Surrogate-model predictions

At the estimated HSE06 level, Cl replacing an O atom paired with S at an O site in cuprite Cu2O (remark: shallow levels aren't counted) shows an energy of the +1/-1 transition above the valence band top of 1.3 eV. According to estimated HSE06, substitutional Hf on the Zn site with Ti on the Zn sublattice as its nearest neighbour in zinc-blende ZnS has a Fermi-level-dependent binding energy at the conduction band's bottom of -0.37 eV. At the ML-estimated HSE06 level, an Y_Ca substitution beside Be substituting for Ca in fluorite CaF2 shows a binding energy (positive if they attract) (Be_Ca(+1) + Y_Ca(+1) → Be_Ca–Y_Ca(+2)) of -0.02 eV. At the ML-predicted HSE06 level, the In_C-Sn_C pair in C (Fd-3m) shows a binding energy in the neutral charge state of -0.02 eV.